At the ML-HSE06 + SOC level, Sn/In0.6875Ga0.3125P on GaAs0.9375Sb0.0625(001) (remark: this method failed a lab check) shows a band offset VBM(Sn) − VBM(In₀.₆₈₇₅Ga₀.₃₁₂₅P) of 0.98 eV.